Estimated by a model fitted to DFT

1. h-BN (P63/mmc), nearest-neighbor pair of a Li atom at an interstitial site and interstitial Co: ML-HSE06 (remark: shallow levels aren't counted) +3/+2 level relative to the VBM 0.54 eV
2. litharge-type SnO, indium substituting for tin paired with yttrium replacing a tin atom: estimated HSE06 binding energy when E_F lies at mid-gap 0.24 eV
3. wurtzite GaN (P63mc), Cd at a site normally held by Ga directly beside Cu on the Ga sublattice: ML-estimated HSE06 binding energy, neutral complex from neutral partners 0.41 eV
4. 3C-SiC, substitutional Na on the Si site as a nearest neighbour of an extra Be atom between lattice sites: surrogate HSE06 binding energy (positive if they attract) (Na_Si(-2) + Be_i(+2) + e⁻ → Na_Si–Be_i(-1)) 3.55 eV
5. rutile SnO2, first-neighbour pair formed by Zr at a site normally held by Sn and substitutional Sc on the Sn site: surrogate HSE06 (remark: shallow levels aren't counted) thermodynamic +1/0 level above the valence band 0.46 eV
6. m-ZrO2, lanthanum in place of one zirconium atom paired with sulfur in place of one oxygen atom: ML-predicted HSE06 (remark: shallow levels aren't counted) thermodynamic charge transition level (-1/-2) from the valence band 5.2 eV
7. monoclinic HfO2, La on the Hf sublattice and O at an interstitial site side by side: estimated HSE06 (remark: shallow levels aren't counted) transition level below conduction band (0/-1) 4.43 eV
8. zinc-blende SiGe, Sb_Si-H_i complex, an ordered alloy: ML-HSE06 (remark: shallow levels aren't counted) position of the +2/0 level above the VBM 0.06 eV